Estimated by a model fitted to DFT

compound & symmetry & system & method & result \\
\hline
4H-SiC & P63mc & Na on C's site next to S on C's site & surrogate HSE & pair binding energy for Na_C (q = +2) + S_C (q = +2) → (Na_C–S_C) (q = +4) (isolated defects minus complex) -0.84 eV \\
sapphire (Al2O3) & - & Ag_Al–F_O center & estimated HSE & pair binding energy for Fermi energy at the conduction band edge (isolated defects minus complex) 0.91 eV \\
zinc-blende GaAs & F-43m & Al on Ga's site next to Sn on Ga's site & ML-HSE & pair binding energy for Al_Ga (q = 0) + Sn_Ga (q = +1) → (Al_Ga–Sn_Ga) (q = +1) (isolated defects minus complex) -0.01 eV \\
diamond cubic Si & Fd-3m & complex of interstitial O and interstitial vanadium & ML-HSE & pair binding energy for neutral pair from neutral constituents (isolated defects minus complex) 0.66 eV \\
zinc-blende InP & - & Ti_In–F_i center & surrogate HSE & pair binding energy for Fermi energy at mid-gap (isolated defects minus complex) 0.6 eV \\
antiferrodistortive SrTiO3 & - & Cu_Sr–Ge_Sr center & surrogate HSE & pair binding energy for Cu_Sr (q = -1) + Ge_Sr (q = -2) → (Cu_Sr–Ge_Sr) (q = -3) (isolated defects minus complex) 0.16 eV \\
A-La2O3 & - & F_O–Ti_La center & ML-predicted HSE & pair binding energy for F_O (q = +1) + Ti_La (q = +1) → (F_O–Ti_La) (q = +2) (isolated defects minus complex) 0.2 eV \\
wurtzite AlN & P63mc & Hf_Al–Fe_i center & ML-predicted HSE & pair binding energy for neutral pair from neutral constituents (isolated defects minus complex) 0.84 eV \\
ferroelectric orthorhombic HfO2 & - & In_Hf–Li_Hf center & surrogate HSE & pair binding energy for neutral pair from neutral constituents (isolated defects minus complex) 0.95 eV \\
rutile GeO2 & - & Be_Ge–N_O center & estimated HSE & pair binding energy for neutral pair from neutral constituents (isolated defects minus complex) 1.23 eV \\
HfZrO4 & Pc & La_Hf–N_i center, long-range-ordered alloy & ML-estimated HSE & pair binding energy for La_Hf (q = -1) + N_i (q = -1) → (La_Hf–N_i) (q = -2) (isolated defects minus complex) 0.19 eV \\
monoclinic ZrO2 & P21/c & Ge_Zr–I_O center & surrogate HSE & pair binding energy for Ge_Zr (q = +1) + I_O (q = +3) + h⁺ → (Ge_Zr–I_O) (q = +5) (isolated defects minus complex) 0.9 eV \\
alpha-quartz SiO2 & P3221 & Re_Si–H_i center & ML-HSE & pair binding energy for Re_Si (q = +1) + H_i (q = +1) → (Re_Si–H_i) (q = +2) (isolated defects minus complex) -0.77 eV \\
rutile SnO2 & P42/mnm & Sc_Sn–Y_Sn center & ML-predicted HSE & pair binding energy for neutral pair from neutral constituents (isolated defects minus complex) 0.87 eV \\
zinc-blende GaSb & - & As_Ga–V_Sb center & estimated HSE & pair binding energy for As_Ga (q = 0) + V_Sb (q = +1) → (As_Ga–V_Sb) (q = +1) (isolated defects minus complex) 1.27 eV \\
diamond-cubic Ge & Fd-3m & interstitial Na next to interstitial O & surrogate HSE & pair binding energy for Fermi energy at the conduction band edge (isolated defects minus complex) 0.37 eV \\
CuAu-I ordered InGaAs2 & - & Sb_In–Ti_In center, long-range-ordered alloy & ML-estimated HSE & pair binding energy for Sb_In (q = +2) + Ti_In (q = +1) + 2 e⁻ → (Sb_In–Ti_In) (q = +1) (isolated defects minus complex) -0.38 eV \\
InGaZnO4 & P2/m & Ga on Zn's site next to W on Zn's site, an ordered alloy & ML-estimated HSE & pair binding energy for Ga_Zn (q = +1) + W_Zn (q = +1) → (Ga_Zn–W_Zn) (q = +2) (isolated defects minus complex) -0.33 eV \\
anatase TiO2 & - & C_i–F_i center & ML-predicted HSE & pair binding energy for C_i (q = 0) + F_i (q = -1) → (C_i–F_i) (q = -1) (isolated defects minus complex) 0.44 eV \\
rock-salt MgO & - & O_Mg–Ni_i center & ML-estimated HSE & pair binding energy for O_Mg (q = +2) + Ni_i (q = +2) → (O_Mg–Ni_i) (q = +4) (isolated defects minus complex) -0.79 eV \\
α-GaN & - & Sn_Ga–W_Ga center & ML-predicted HSE & pair binding energy for Sn_Ga (q = +1) + W_Ga (q = 0) → (Sn_Ga–W_Ga) (q = +1) (isolated defects minus complex) 0.05 eV \\
zinc-blende SiGe & F-43m & Pd on Si's site next to interstitial Fe, an ordered alloy & ML-estimated HSE & pair binding energy for neutral pair from neutral constituents (isolated defects minus complex) 0.82 eV \\
BN & F-43m & Be on B's site next to Cl on N's site & estimated HSE & pair binding energy for Fermi energy at the conduction band edge (isolated defects minus complex) 0.88 eV \\
rhombohedral LaAlO3 & - & Be_i–H_i center & ML-HSE & pair binding energy for Be_i (q = +2) + H_i (q = +1) → (Be_i–H_i) (q = +3) (isolated defects minus complex) -0.08 eV \\
hafnon (HfSiO4) & - & Al_Hf–F_O center & ML-HSE & pair binding energy for Al_Hf (q = 0) + F_O (q = +1) → (Al_Hf–F_O) (q = +1) (isolated defects minus complex) 0.47 eV \\
zinc-blende GaP & - & In_Ga–Nb_Ga center & ML-HSE & pair binding energy for neutral pair from neutral constituents (isolated defects minus complex) 0.09 eV \\
diamond (C) & - & B_C–H_i center & estimated HSE & pair binding energy for neutral pair from neutral constituents (isolated defects minus complex) 3.61 eV \\
2H-WS2 & P63/mmc & Sn_W–C_i center & ML-HSE & pair binding energy for Sn_W (q = -1) + C_i (q = +1) → (Sn_W–C_i) (q = 0) (isolated defects minus complex) 2.27 eV \\
ceria (CeO2) & - & V_Ce–Cu_i center & surrogate HSE & pair binding energy for neutral pair from neutral constituents (isolated defects minus complex) 5.1 eV \\
2H-WSe2 & P63/mmc & Sc on W's site next to interstitial Li & estimated HSE & pair binding energy for Sc_W (q = -2) + Li_i (q = +1) → (Sc_W–Li_i) (q = -1) (isolated defects minus complex) 0.91 eV \\